Estimates for ideal, clean interfaces

Formula & Theory & Remark & Work of separation [J/m²] \\
\hline
IrO$_2$(110) [P4$_2$/mnm] on a NiAl(110) [Pm$\bar{3}$m] substrate & ML-r2SCAN+rVV10 & - & 3 \\
PdTe(10$\bar{1}$0) [P6$_3$/mmc] on an InSe(0001) [R3m] substrate & ML-r2SCAN+rVV10 & this method failed a lab check: work of separation & 0.2 \\
W(100) [Im$\bar{3}$m] on a HoHg(111) [Pm$\bar{3}$m] substrate & ML-r2SCAN+rVV10 & - & 3.5 \\
Ca(111) on SrMoO4(001) (scheelite structure) & ML-r2SCAN+rVV10 & this method failed a lab check: a work of adhesion's change between two substrates & 1.3 \\
Nb$_2$GaC(0001) [P6$_3$/mmc] on a Nb(111) [Im$\bar{3}$m] substrate & ML-r2SCAN+rVV10 & - & 4.2 \\
Pt$_2$B(10$\bar{1}$0) [P6$_3$/mmc] on a CsS(010) [Immm] substrate & ML-r2SCAN+rVV10 & this method failed a lab check: work of separation & 0.9 \\
Fd-3m LaRh2(100) on F-43m ZnSe(110) & ML-r2SCAN+rVV10 & this method failed a lab check: work of separation & 1.4 \\
MgB$_2$(0001) [P6/mmm] on a KSmS$_2$(0001) [R$\bar{3}$m] substrate & ML-r2SCAN+rVV10 & this method failed a lab check: work of separation & 0.5 \\
Sr(111)/TiSi$_2$(010) (C49 structure) interface & ML-r2SCAN+rVV10 & this method has passed no lab check, and failed one on pairs that react & 1.8 \\
P-6m2 GaSe(0001) on Fm-3m AgCl(100) & ML-r2SCAN+rVV10 & - & 0.4 \\
P-6m2 TaN(10-10) on Fd-3m TiW(111) [bcc (111)] & ML-r2SCAN+rVV10 & - & 3.5 \\
Mo$_2$C(111) [Pbcn] on a Sr$_3$Ti$_2$O$_7$(001) [I4/mmm] substrate & ML-r2SCAN+rVV10 & this method failed a lab check: work of separation & 1.4 \\
P63/mmc Na3P(10-10) on Cmc21 Si2N2O(010) & ML-r2SCAN+rVV10 & - & 1.7 \\
Co(10$\bar{1}$0) [P6$_3$/mmc] on a PrCd(100) [Pm$\bar{3}$m] substrate & ML-r2SCAN+rVV10 & - & 3.5 \\
Cr$_2$AlC(10$\bar{1}$0) [P6$_3$/mmc] on a Ga$_2$O$_3$(100) [C2/m] substrate & ML-r2SCAN+rVV10 & this method failed a lab check: work of separation & 1 \\
WN(10$\bar{1}$0) [P$\bar{6}$m2] on a RbAgO(110) [I4/mmm] substrate & ML-r2SCAN+rVV10 & this method failed a lab check: work of separation & 0.5 \\